Estimates, from a fitted model

ML-estimated volume per atom [Å³/atom]:
Lu$_2$Se$_3$, 27.0
SrTa2F12, 14.53
CuNSCl (Pmma), 19.39
Yb$_2$Zr$_2$O$_7$, 12.62
V$_8$Mg$_{41}$, 21.3
Ce$_3$SiI$_3$, 35.1
RbVSbO3F5, 15.83
NiSe$_{0.97}$S$_{0.03}$, 15.70
Bi$_2$Co$_3$Fe$_9$In$_5$S$_{27}$, 20.4
Cs$_3$Si$_4$Au, 34.3
ZnGa$_2$Br$_8$, 32.0
YAl$_5$Pt$_3$, 16.94
Cs$_2$V$_4$Pd$_3$Se$_{14}$, 26.3
TiH$_5$N$_5$Cl$_3$, 13.27
La5Pb3Br (P63/mcm), 31.4
YbBiPd, 23.7
EuCd5 (P63/mmc), 24.5
BC5H6IO4Se, 13.04
TbAs$_2$Pd$_2$, 17.94
Na2RbGaAs2, 26.5
Ca0.3Mg0.7Pb2TeO6, 13.13
C$_2$OSe$_2$N$_2$, 18.57
LiBe2BO3F2, 9.59
PrFeGe$_2$, 18.99
FeLi4PO6, 9.56
Re3H4Br, 11.66
ordered Ga$_{0.5}$In$_{0.5}$S$_2$, 23.7
Nd$_3$Bi$_5$O$_{12}$, 16.61
BaH5C7NO5, 10.83
ZnSb$_2$S$_4$, 23.7
Yb4Rh3H12, 9.71
KSrBe$_2$B$_2$O$_6$H, 11.32